Mg3SrGe2 [C2/m, no. 12] by ML-r²SCAN -> ω_p 2.38 eV
Dy2LuGa2SiAgGe2 [Pmm2, no. 25] by ML-r²SCAN -> ω_p 3.73 eV